Estimated by a model fitted to DFT

- α-Al2O3 (space group R-3c), C on the O site paired with a Cu_i interstitial: ML-HSE06 binding energy for C_O(+3) + Cu_i(+2) → C_O–Cu_i(+5) -1.44 eV
- wurtzite BeO, B on Be's site next to S on O's site: surrogate HSE06 binding energy when E_F lies at the conduction band's bottom 0.82 eV
- HfZrO4 (space group Pc), single Cr interstitial adjacent to one K atom in an interstitial position, an ordered alloy: estimated HSE06 binding energy (positive if they attract) (Cr_i(-2) + K_i(-1) → Cr_i–K_i(-3)) 0.26 eV
- zinc-blende GaAs, first-neighbour pair formed by a single In atom replacing Ga and a single Cr interstitial: surrogate HSE06 Fermi-level-dependent binding energy at the conduction band's bottom 0.08 eV
- β-Si3N4, Cd on Si's site next to In on Si's site: ML-HSE06 Fermi-level-dependent binding energy at the conduction band's bottom -1.26 eV
- bixbyite Sc2O3, one F atom in an interstitial position next to C at a site normally held by O: estimated HSE06 binding energy (positive if they attract) (between neutral defects) 3.53 eV
- CuAu-type InGaAs2, Sr at a site normally held by Ga as a nearest neighbour of Al on the In sublattice, an ordered alloy: ML-estimated HSE06 binding energy when E_F lies at the conduction band's bottom 0.16 eV
- anatase TiO2, 1NN complex of interstitial O with Se on the O sublattice: surrogate HSE06 fixed-charge binding energy (q = +4) 0.78 eV
- monoclinic HfO2, Nb_Hf-Fe_i pair: surrogate HSE06 binding energy (positive if they attract) (Fermi level at the host's own trapped hole's level) -1.2 eV
- wurtzite AlN, La on Al's site next to a vacancy of N: ML-HSE06 binding energy (positive if they attract) (La_Al(0) + v_N(-1) → La_Al–v_N(-1)) 2.11 eV
- β-Ga2O3, Ag at a site normally held by Ga next to the In-on-Ga substitution: ML-predicted HSE06 energy gain upon Ag_Ga(+1) + In_Ga(0) + h⁺ → Ag_Ga–In_Ga(+2) -0.07 eV
- 4H-SiC (space group P63mc), Bi on Si's site next to vanadium (V, which isn't a vacancy) on Si's site: surrogate HSE association energy ((Bi_Si–vanadium_Si)⁰ formed from Bi_Si¹⁺ + vanadium_Si¹⁻, isolated defects minus complex) 0.66 eV
- C (space group Fd-3m), rhenium substituting for carbon paired with a carbon vacancy: ML-estimated HSE06 binding energy of the complex formed via Re_C(+1) + v_C(0) → Re_C–v_C(+1) 9.55 eV
- baddeleyite (ZrO2), B_Zr-Sr_Zr complex: estimated HSE06 complex binding energy, B_Zr(0) + Sr_Zr(0) → B_Zr–Sr_Zr(0) 1.81 eV
- 2H-WS2 (space group P63/mmc), La_W substitutional defect with interstitial S as its nearest neighbour: ML-predicted HSE06 binding energy for La_W(+1) + S_i(0) → La_W–S_i(+1) 0.98 eV
- wurtzite GaN, nearest-neighbor pair of an extra, interstitial sodium atom and iron in place of one gallium atom: estimated HSE06 complex binding energy for total charge +1 0.07 eV
- zircon-type HfSiO4, Al atom occupying a Si site paired with S replacing an O atom: ML-estimated HSE06 binding energy of the complex formed via Al_Si(-1) + S_O(0) → Al_Si–S_O(-1) 0.06 eV
- 2H-MoS2 (space group P63/mmc), F on S's site next to interstitial Mn: ML-predicted HSE06 binding energy of the neutral pair 1.2 eV
- rutile SnO2, Fe on Sn's site next to In on Sn's site: estimated HSE06 pair binding energy for a Fermi level at the valence band's top 0.3 eV
- tetragonal SnO, K on Sn's site next to P on O's site: estimated HSE06 complex binding energy, K_Sn(-1) + P_O(-1) + h⁺ → K_Sn–P_O(-1) 0.11 eV
- wurtzite ZnO, B_Zn-Ca_Zn pair: ML-estimated HSE06 Fermi-level-dependent binding energy at the conduction band's bottom 0.29 eV
- SiGe, ordered as zinc blende (the real alloy is random), single Sb atom replacing Si directly beside the Mn interstitial: ML-HSE06 binding energy with pair and constituents neutral 0.26 eV
- zinc-blende ZnS (space group F-43m), K_Zn-Mn_i complex: ML-predicted HSE06 binding energy (positive if they attract) (Fermi level at mid-gap) 0.73 eV
- cuprite (Cu2O), I at a site normally held by O and Ga at a site normally held by Cu on neighbouring sites: ML-predicted HSE06 binding energy when E_F lies at the valence band's top -0.94 eV
- zircon, ZrSiO4, carbon replacing a zirconium atom next to an extra, interstitial carbon atom: ML-HSE06 complex binding energy for total charge +2 4.44 eV
- InGaZnO4 (space group P2/m), Hf on Ga's site next to W on In's site, an ordered alloy: surrogate HSE06 binding energy when E_F lies at the valence band's top -0.62 eV
- diamond-cubic Ge (space group Fd-3m), C substituting for Ge next to a K_i interstitial: surrogate HSE06 binding energy (positive if they attract) (Fermi level at the valence band's top) -0.05 eV
- periclase (MgO), Mn occupying one Mg site in the first coordination shell of a single Sb atom replacing Mg: ML-estimated HSE06 energy gain upon Mn_Mg(-1) + Sb_Mg(-1) → Mn_Mg–Sb_Mg(-2) 0.48 eV
- bixbyite In2O3 (space group Ia-3), W_In substitutional defect and one Cl atom in place of a host O atom on neighbouring sites: ML-estimated HSE06 energy gain upon Cl_O(+1) + W_In(+3) + e⁻ → Cl_O–W_In(+3) -0.99 eV
- hexagonal La2O3 (space group P-3m1), interstitial C atom adjacent to an interstitial Cl atom: ML-HSE06 association energy for C_i(+4) + Cl_i(-1) → C_i–Cl_i(+3) 1.4 eV
- fluorite CaF2, C_i-Ca_i pair: surrogate HSE06 defect-pair binding energy for C_i(+2) + Ca_i(+2) → C_i–Ca_i(+4) -1.14 eV
- sinoite (Si2N2O), substitutional beryllium on the silicon sublattice next to interstitial beryllium: estimated HSE06 defect-pair binding energy for Be_Si(-1) + Be_i(+2) → Be_Si–Be_i(+1) 3.12 eV